compound	symmetry	method	effective mass of electrons [m_0]
Li3AlF6	C2/c, #15	ML-r2SCAN	0.7
RaNi2(PO4)2	R-3, #148	ML-r2SCAN+U	18
LiRhO2	R-3m, #166	ML-r2SCAN	1.1
Cs2TlCa2F7	P-1, #2	ML-r2SCAN+rVV10	1.0
H2BOF3	P21/c, #14	ML-r2SCAN+rVV10	0.6
In2CoGe2Te7	P-1, #2	ML-r2SCAN+rVV10	1.0
RbAsAlF6	Pnma	ML-r2SCAN	6
ZnIn2HfN4	Pmn21, #31	ML-r2SCAN+rVV10	0.21
Cs6RbMgRu3Br21	P1, #1	ML-r2SCAN+rVV10	13
ZnAs3O8	P21/m, #11	ML-r2SCAN+U	0.8
Y3Sc2Fe10O20	P1, #1	ML-r2SCAN+U	11
Ca2OCl2	Ibam, #72	ML-r2SCAN, without spin-orbit coupling, over all directions	0.5
Zn3Ga2Se6	P2221	ML-r2SCAN+rVV10	0.16
Ni4Ta2O9	P-3c1, #165	ML-r2SCAN	8
VF3	Iba2	ML-r2SCAN+U	9
CuTa3O8	Ibam, #72	ML-r2SCAN	1.2
Se16O31	C2	ML-r2SCAN+rVV10	9
MgLu2F8	C2/m, #12	ML-r2SCAN	0.5
MgCu2O5	Cmcm, #63	ML-r2SCAN+U	1.4
Cd2TePuO6	R-3, #148	ML-r2SCAN+U	7
Tl2SrAs2O7	C2, #5	ML-r2SCAN	0.9
Na6MnSe4	P63mc, #186	ML-r2SCAN+rVV10, without spin-orbit coupling, over all directions	0.3
In2GeWO8	P21/c, #14	ML-r2SCAN+U	1.3
Sn(NO3)2	P21/c	ML-r2SCAN+rVV10	3
C6H12N5NaO5	P-1, #2	ML-r2SCAN+rVV10	8
Cs8AuIn8Ga3	R-3c, #167	ML-r2SCAN	0.9
Nd3NiGaS7	P63	ML-r2SCAN+rVV10	6
C16H17BrN2O4	P-1	ML-r2SCAN+rVV10	9
Ba2Tl2SnP4O15	P21	ML-r2SCAN	1.6
Ba3In2Se10	P21/m, #11	ML-r2SCAN+rVV10	0.7
Rb3AuGe4	Pmmn	ML-r2SCAN	0.5
C2H9Cl2N5	P21/c, #14	ML-r2SCAN+rVV10	4